Estimated by a model fitted to DFT

Within ML-HSE06, Sc on Si's site next to interstitial K in 3C-SiC (remark: shallow levels aren't counted) is found to have a (+1/0) level measured from the valence band maximum of 0.11 eV.

The Al_Ga-O_i pair in wurtzite GaN was studied in surrogate HSE06 (remark: shallow levels aren't counted), where its thermodynamic charge transition level (0/-2) from the valence band equals 2.63 eV.

Within ML-estimated HSE06, a nearest-neighbor pair of a Ti_Zr substitution and I substituting for O in monoclinic ZrO2 (remark: shallow levels aren't counted) is found to have a transition level for +3/+1 relative to the VBM of 0.81 eV.

W replacing a Hf atom beside a Si atom occupying a Hf site in HfO2 [Pca21] was studied in ML-predicted HSE06 (remark: shallow levels aren't counted), where its energy of the +3/+2 transition above the valence band top equals 0.58 eV.

Within ML-estimated HSE06, Sc substituting for Hf adjacent to the Fe_Hf substitutional defect in Hf0.5Zr0.5O2 in hafnia's polar orthorhombic form, with Hf and Zr in alternate (001) planes (remark: shallow levels aren't counted) is found to have a +1/0 level, VBM-referenced of 0.74 eV.

Within ML-predicted HSE06, the first-neighbour pair formed by substitutional Te on the O site and the Ag_Al substitutional defect in theta-Al2O3 [C2/m] (remark: shallow levels aren't counted) is found to have a +4/+3 level relative to the VBM of 0.47 eV.

Mg on Si's site next to interstitial vanadium (V, which isn't a vacancy) in α-quartz SiO2 [P3221] was studied in ML-HSE06 hybrid DFT (remark: shallow levels aren't counted), where its trap level E_t − E_v (2+/+) equals 0.7 eV.

A nearest-neighbor pair of an extra, interstitial Mn atom and B substituting for C in C [Fd-3m] was studied in surrogate HSE06 (remark: shallow levels aren't counted), where its E(+1/0) − E_VBM equals 3.14 eV.

Within estimated HSE06, Sn in place of one Si atom beside a F_Si substitution in diamond cubic Si [Fd-3m] (remark: shallow levels aren't counted) is found to have a +3/+2 charge-state transition energy above the VBM of 0.07 eV.

Within ML-estimated HSE06, a single Sr atom replacing Zn in the first coordination shell of Fe occupying one Zn site in wurtzite ZnO (remark: shallow levels aren't counted) is found to have a transition level above valence band (+1/0) of 1.83 eV.

Within ML-predicted hybrid DFT (HSE06), Na on the Mg site neighboring the vanadium interstitial in periclase (MgO) (remark: shallow levels aren't counted) is found to have a (+/0) level relative to the valence band maximum of 4.43 eV.

Within estimated HSE06, a cadmium atom occupying an indium site paired with substitutional strontium on the indium sublattice in bixbyite In2O3 (remark: shallow levels aren't counted) is found to have a +1/0 level, VBM-referenced of 0.52 eV.

Cd on Ge's site next to Hf on Ge's site in quartz-type GeO2 was studied in surrogate HSE06 (remark: shallow levels aren't counted), where its transition level above valence band (0/-1) equals 2.05 eV.